Machine-learning estimates, not calculations

{"compound": "film of Fm-3m TaC (100) on Im-3m Li (100)", "method": "ML-estimated r2SCAN+rVV10", "work of interfacial separation [J m⁻²]": 1.6}
{"compound": "film of Fm-3m Ir (100) on Cmcm NiB (111)", "method": "ML-estimated r2SCAN+rVV10", "work of interfacial separation [J m⁻²]": 4.9}
{"compound": "film of Fm-3m Rh (100) on I4/mcm Mo2B (001)", "method": "ML-estimated r2SCAN+rVV10", "work of interfacial separation [J m⁻²]": 6.2}
{"compound": "film of Fm-3m Pb (111) on P63/mmc Ti2AlN (10-10)", "method": "ML-estimated r2SCAN+rVV10", "work of interfacial separation [J m⁻²]": 1.4}
{"compound": "film of Fm-3m DyH2 (111) on Fm-3m HoTe (100)", "method": "ML-estimated r2SCAN+rVV10", "work of interfacial separation [J m⁻²]": 1.1}
{"compound": "film of I4/mcm CoSn2 (110) on I4/mcm Hf2Ge (112)", "method": "ML-estimated r2SCAN+rVV10", "work of interfacial separation [J m⁻²]": 3.1}
{"compound": "film of C2/m Al2O3 (100) on Pbca PdSe2 (001)", "method": "ML-estimated r2SCAN+rVV10", "work of interfacial separation [J m⁻²]": 0.4}
{"compound": "P63mc MoN(10-10) on Pm-3m CoAl(110)", "method": "ML-estimated r2SCAN+rVV10", "work of interfacial separation [J m⁻²]": 3.5}
{"compound": "film of Fm-3m RbI (110) on Immm K2PtS2 (001)", "method": "ML-estimated r2SCAN+rVV10", "work of interfacial separation [J m⁻²]": 0.4}
{"compound": "Fm-3m LaBi(100) on P-3m1 ZrTe2(0001)", "method": "ML-estimated r2SCAN+rVV10", "work of interfacial separation [J m⁻²]": 0.6}
{"compound": "Cmc21 Bi2SiO5(110) on Fm-3m CaS(100)", "method": "ML-estimated r2SCAN+rVV10", "work of interfacial separation [J m⁻²]": 0.9}
{"compound": "film of Fd-3m YRh2 (111) on R-3m Ba3Nb2O8 (0001)", "method": "ML-estimated r2SCAN+rVV10", "remark": "this method failed a lab check: work of separation", "work of interfacial separation [J m⁻²]": 1.3}
{"compound": "Pb (111) on Ta-ended Ta2N (0001)", "method": "ML-estimated r2SCAN+rVV10", "remark": "this method has passed no lab check, and failed one on pairs that react", "work of separation (WoS) [J m⁻²]": 2.7}
{"compound": "film of Pm-3m LuPd (110) on F-43m GaAs (100)", "method": "ML-estimated r2SCAN+rVV10", "remark": "this method failed a lab check: work of separation", "work of interfacial separation [J m⁻²]": 2.1}
{"compound": "film of Cmcm HfGe2 (010) on Pnma BaCu2S2 (100)", "method": "ML-estimated r2SCAN+rVV10", "remark": "this method failed a lab check: work of separation", "work of interfacial separation [J m⁻²]": 2}
{"compound": "film of Cmcm CaAg (010) on Fm-3m Pt (110)", "method": "ML-estimated r2SCAN+rVV10", "work of interfacial separation [J m⁻²]": 3.8}